Estimated by a model fitted to DFT

α-quartz SiO2 [P3221], vacancy left by a missing Si atom and Sr occupying one Si site on neighbouring sites; surrogate HSE06; complex binding energy for total charge -1 4 eV
zinc-blende SiGe, B on Si's site next to P on Ge's site, an ordered alloy; estimated HSE06; complex binding energy for total charge 0 0.3 eV
4H-SiC, complex of an antimony atom occupying a carbon site and a carbon vacancy; ML-estimated HSE06; binding energy for Sb_C(+1) + v_C(0) → Sb_C–v_C(+1) 1.88 eV
Al2O3, +2 state of Au_int, corundum; ML-HSE06; activation energy for migration 1.94 eV
β-Ga2O3 [C2/m], missing O atom beside a Ca atom occupying a Ga site; surrogate HSE06 (remark: shallow levels aren't counted); ε(+1/-1) referenced to the valence band edge 3.27 eV
Ge [Fd-3m], Ag(i) carrying total charge +2, diamond-cubic; surrogate HSE06; long-range migration barrier 0.42 eV
InGaZnO4 [P2/m], Ca on In's site next to interstitial Ga, an ordered alloy; ML-predicted HSE06; energy gain upon Ca_In(-1) + Ga_i(+3) → Ca_In–Ga_i(+2) 2.22 eV
Si, Sb on Si moving with a neighbouring V_Si with charge -2, diamond-cubic; ML-predicted r2SCAN; migration barrier 1.32 eV